Compound, Space group, Method, Reflectance (dip in reflectance) [%]
Cd₄MgLa₂Ge₃, No. 35, ML-r²SCAN, 51.5
SrCrNiGe₂BPd₅, No. 119, ML-r²SCAN, 47.6
AcO, No. 225, ML-r²SCAN, 18.4
Rh₃TiU₂, No. 194, ML-r²SCAN, 55.7
Y3Pd3In, R-3m, ML-r²SCAN, 32.0
ZnCa₁₀Sr₁₆Ba₆, No. 191, ML-r²SCAN, 49.7
Ir₂Si₃, No. 71, ML-r²SCAN, 36.3
AuPt₂Na₂, No. 66, ML-r²SCAN, 43.8
AgZr₄SiC₂, No. 187, ML-r²SCAN, 40.6
InCa₂Se₃, No. 164, ML-r2SCAN+rVV10, 15.9
Bi₂CoHf₆, No. 189, ML-r²SCAN, 44.0
AlNi₄V, No. 12, ML-r²SCAN, 55.9